# A fitted model's guesses

We ran ML-r²SCAN on CdBeSe2 (cadmium beryllium selenide) (space group I-42d, tetragonal) and found that its energy harvesting figure of merit in the optimum orientation is 0.10 GPa.
We ran ML-r²SCAN on Sr7Pt5 intermetallic (space group C2/m, monoclinic) and found that its imaginary part of the dielectric constant due to interband transitions at 5 eV is 4.63.
When Bi3Cu3Sc2YBa3 (space group P21/c, monoclinic) is calculated with ML-r²SCAN+rVV10, the vibrational free energy F_vib at T = 200 K is -19.6 meV atom⁻¹.
We ran ML-r²SCAN+U on AgCoIrF6 (silver cobalt iridium fluoride) (space group P312, trigonal) and found that its Debye temperature (ΘD) is 209 K.
We ran ML-r²SCAN+rVV10 on SrLaCuTe3 (space group Pnma) and found that its vibrational free energy F_vib at T = 298 K is -62 meV atom⁻¹.
We ran ML-r²SCAN on Cu6NaK3Si10O28 (space group P213, cubic) and found that its conduction-band density-of-states effective mass is 19.7 mₑ.
When K2Ti6O13 (space group C2/m) is calculated with ML-r²SCAN, the 13 component of the elastic stiffness tensor in Voigt notation is 92 GPa.
When the (10-10) facet of Ca2GeF6 (space group P-3m1, trigonal) is calculated with ML-r²SCAN, the predicted energy gap at the surface is 4.47 eV.